Estimates for ideal, clean interfaces

Mo(111) [Im$\bar{3}$m]/ZnS(111)A [F$\bar{4}$3m] stack | ML-estimated r2SCAN+rVV10 (remark: this method failed a lab check: work of separation) | interface separation energy 2.57 J/m²
Fm-3m Cu(100) on P42/mnm CrO2(100) | ML-estimated r2SCAN+rVV10 | interface separation energy 1.84 J/m²
Pnma NiSi(001) on P42/mnm MoO2(101) | ML-estimated r2SCAN+rVV10 | interface separation energy 2.36 J/m²
AlP(111)A [F$\bar{4}$3m]/Cu$_{2}$MgSiSe$_{4}$(010) [Pmn2$_{1}$] stack | ML-estimated r2SCAN+rVV10 | interface separation energy 0.8 J/m²